Approximate values from a learned model for possibly hypothetical materials

ML-r2SCAN+rVV10 predicts that a Nb2CS2 contact to single-layer phosphorene has an unrelaxed work of separation W_sep of 0.33 J/m2. ML-r2SCAN+rVV10 gives a titanium ditelluride contact to single-layer indium monoselenide an unrelaxed work of separation W_sep of 0.25 J/m2. ML-r2SCAN+rVV10 gives monolayer WS2 on ZrTe2 an unrelaxed work of separation W_sep of 0.27 J/m2. ML-r2SCAN+rVV10 predicts that monolayer TiS3 on TaSe2 has an unrelaxed work of separation W_sep of 0.29 J/m2. ML-r2SCAN+rVV10 predicts that monolayer GeS on Sn(101) has an unrelaxed work of separation W_sep of 0.46 J/m2. ML-r2SCAN+rVV10 gives monolayer HfSe2 on Pt(100) an unrelaxed work of separation W_sep of 1.46 J/m2. ML-r2SCAN+rVV10 predicts that monolayer PtS2 on ZrN(100) has an unrelaxed work of separation W_sep of 2.12 J/m2. ML-r2SCAN+rVV10 predicts that a rhodium(111) contact to single-layer palladium disulfide has an unrelaxed work of separation W_sep of 2.08 J/m2.